Compound & Symmetry & Method & Result \\
\hline
monoclinic Sc$_2$TiO$_5$ & No. 14 & ML-hybrid DFT (HSE06) & ε$_∞$ 4.22 \\
monoclinic Ba$_2$Sn$_3$F$_{10}$ & No. 12 & ML-hybrid DFT (HSE06) & ε$_∞$ 2.83 \\
tetragonal NH$_4$Ga$_4$Br$_5$ & No. 81 & ML-DFT (r2SCAN) & clamped-ion permittivity ε$_∞$ computed with the r2SCAN functional 4.01 \\
BaSrSi2Ag2S7 & Pa-3 & ML-DFT (r2SCAN) & clamped-ion permittivity ε$_∞$ computed with the r2SCAN functional 5.17 \\
orthorhombic CsTaNbAuO$_7$ & No. 59 & ML-DFT (r2SCAN) & clamped-ion permittivity ε$_∞$ computed with the r2SCAN functional 4.71 \\
SbRuO₄ & P2₁/c, #14 & ML-r2SCAN and PBEsol+U & ε$_∞$ 10.0 \\
tetragonal CaMgSi$_2$As$_4$ & No. 82 & ML-r2SCANh & ε$_∞$ 8.8 \\
orthorhombic Ru$_3$Pb$_2$O$_{10}$ & No. 35 & ML-hybrid DFT (HSE06) & ε$_∞$ 10.2 \\